Estimated by a model fitted to DFT

Q: What does ML-r²SCAN+rVV10 give for La(0001) [P6$_{3}$/mmc] grown on BaMg$_{2}$P$_{2}$(0001) [P$\bar{3}$m1] (remark: this method failed a lab check: work of separation)?
A: The work of separation is 1.4 J/m².

Task: estimate the ML-r²SCAN+rVV10 result for ScB$_{2}$(11$\bar{2}$0) [P6/mmm] grown on Mg$_{3}$Sb$_{2}$(10$\bar{1}$1) [P$\bar{3}$m1] (remark: this method failed a lab check: work of separation).
Answer: work of separation 1.7 J/m²

Q: What does ML-r²SCAN+rVV10 give for BaTe(100) [Fm$\bar{3}$m] grown on BeO(11$\bar{2}$0) [P6$_{3}$mc]?
A: The work of separation is 0.4 J/m².

Q: What does ML-r²SCAN+rVV10 give for Zr$_{5}$Ge$_{3}$(10$\bar{1}$0) [P6$_{3}$/mcm] grown on AlAs(110) [F$\bar{4}$3m] (remark: this method failed a lab check: work of separation)?
A: The work of separation is 2.4 J/m².